{"formula": "Ac2Se3", "sg": "P-3c1", "xc": "ML-r²SCAN", "r2SCAN gap without the coupling [eV]": 2.57}
{"formula": "tetragonal YCuSe2", "sg": "No. 113", "xc": "ML-r²SCAN", "r2SCAN gap without the coupling [eV]": 1.34}